Values estimated by a neural network for materials that may not exist (not calculations)

* Ga0.5625Al0.4375As/Si heterojunction on a (001) Si0.65625Ge0.21875Sn0.125 substrate: ML-HSE06 + SOC (remark: this method failed a lab check) E_c(Si) - E_c(Al0.4375Ga0.5625As) -0.88 eV
* Hg0.1875Zn0.8125Se/In0.1875Ga0.8125As0.25P0.75 on InP(001): ML-HSE06 + SOC (remark: this method failed a lab check) E_c(In0.1875Ga0.8125As0.25P0.75) - E_c(Hg0.1875Zn0.8125Se) 0.25 eV
* GaN/Zn0.75Mg0.25O heterojunction on a (0001) Al0.125Ga0.875N substrate: ML-HSE06 + SOC (remark: this method failed a lab check) E_c(Mg0.25Zn0.75O) - E_c(GaN) -0.05 eV
* Mg0.5Zn0.5Se/Ga0.0625Al0.9375As heterojunction on a (110) Si0.25Ge0.75 substrate: ML-HSE06 + SOC (remark: this method failed a lab check) E_c(Al0.9375Ga0.0625As) - E_c(Zn0.5Mg0.5Se) 0.01 eV
* In0.25Al0.125Ga0.625As/Cd0.6875Mg0.3125S0.625Se0.375 heterojunction on a (001) InP substrate: ML-HSE06 + SOC (remark: this method failed a lab check) E_c(Cd0.6875Mg0.3125S0.625Se0.375) - E_c(In0.25Al0.125Ga0.625As) 0.07 eV
* Ga0.25Al0.75As/Ga0.6875Al0.3125As heterojunction on a (110) GaAs substrate: ML-HSE06 + SOC (remark: this method failed a lab check) E_c(Al0.3125Ga0.6875As) - E_c(Al0.75Ga0.25As) 0.01 eV
* GaSb0.375As0.625/Al0.3125Ga0.6875As0.9375Sb0.0625 heterojunction on a (001) InP substrate: ML-HSE06 + SOC (remark: this method failed a lab check) E_c(Al0.3125Ga0.6875As0.9375Sb0.0625) - E_c(GaAs0.625Sb0.375) 0.11 eV
* In0.25Ga0.75As0.1875Sb0.8125/Al0.5625Ga0.4375As0.4375Sb0.5625 on In0.175Ga0.825As(001): ML-HSE06 + SOC (remark: this method failed a lab check) E_c(Al0.5625Ga0.4375As0.4375Sb0.5625) - E_c(In0.25Ga0.75As0.1875Sb0.8125) 0.26 eV
* Ga0.3125In0.6875As/InSb0.5625P0.4375 heterojunction on a (001) AlP0.25Sb0.75 substrate: ML-HSE06 + SOC (remark: this method failed a lab check) E_c(InP0.4375Sb0.5625) - E_c(In0.6875Ga0.3125As) 0.48 eV
* In0.4375Ga0.5625P/Ge on AlP(001): ML-HSE06 + SOC (remark: this method failed a lab check) E_c(Ge) - E_c(In0.4375Ga0.5625P) -0.17 eV
* Al0.5Ga0.5As0.8125Sb0.1875/In0.625Al0.25Ga0.125As0.8125P0.1875 on AlP(001): ML-HSE06 + SOC (remark: this method failed a lab check) E_c(In0.625Al0.25Ga0.125As0.8125P0.1875) - E_c(Al0.5Ga0.5As0.8125Sb0.1875) -0.23 eV
* InAs0.3125P0.6875/In0.25Al0.25Ga0.5P on In0.375Al0.625As(001): ML-HSE06 + SOC (remark: this method failed a lab check) E_c(In0.25Al0.25Ga0.5P) - E_c(InAs0.3125P0.6875) 0.43 eV